## Hf₂Rh₃Al₂ (Pn3̄m)
ML-r²SCAN results
bulk modulus: 182 GPa